Machine-learning estimates, not calculations

| formula | symmetry | system | method | remark | result |
|---|---|---|---|---|---|
| low quartz (SiO2) | - | Hf at a Si site next to O on the Si site | ML-predicted HSE06 | - | energy released by the reaction Hf_Si(0) + O_Si(+1) → Hf_Si–O_Si(+1) 1.01 eV |
| wurtzite BeO | P63mc | nearest-neighbor pair of W in place of one Be atom and Ga at a Be site | ML-predicted HSE06 | shallow levels aren't counted | transition level below conduction band (+2/+1) 4.52 eV |
| α-Al2O3 | - | Li_Al-Y_Al complex | ML-HSE06 | shallow levels aren't counted | E(-1/-2) − E_VBM 1.76 eV |
| HfZrO4 | Pc | Fe on Zr's site next to Ti on Hf's site, an ordered alloy | ML-predicted HSE06 | - | binding energy (positive if they attract) (Fe_Zr(+1) + Ti_Hf(+1) → Fe_Zr–Ti_Hf(+2)) 0.07 eV |
| A-type La2O3 | - | In on La's site next to interstitial Fe | ML-HSE06 | - | binding energy with pair and constituents neutral 0.55 eV |
| silicon | - | Cr_i-F_i complex | ML-predicted HSE06 | shallow levels aren't counted | position of the +2/0 level above the VBM 0.24 eV |
| SnO2 | P42/mnm | interstitial platinum diffusion, rutile, charge 0 | estimated r2SCAN | - | hopping barrier for long-range diffusion 0.79 eV |
| tetragonal ZrO2 | - | N on the O site paired with a O vacancy, q = -1 | ML-r2SCAN | - | migration barrier 2.32 eV |